InMnNiPt intermetallic (F-43m); ML-DFT-r2SCAN; permittivity at 633 nm (ε1): -1.5
TaNb3Mo intermetallic (P-1); ML-DFT-r2SCAN; permittivity at 633 nm (ε1): -2.7
Mn3Rh3Al2 intermetallic (Pmmm); ML-DFT-r2SCAN; permittivity at 633 nm (ε1): 0.6
scandium iron phosphide (ScFe2P2) (I4/mmm); ML-DFT-r2SCAN; permittivity at 633 nm (ε1): 4.1
ScAuIr2 intermetallic (P4mm); ML-DFT-r2SCAN; permittivity at 633 nm (ε1): -2.2
RhSc5Ga6 intermetallic (Cmmm); ML-DFT-r2SCAN; permittivity at 633 nm (ε1): 1.0
Sc5Rh4Au (P4/mmm); ML-DFT-r2SCAN; permittivity at 633 nm (ε1): -6.3
Zr2RhAs4 (P-4m2); ML-DFT-r2SCAN; permittivity at 633 nm (ε1): -2.5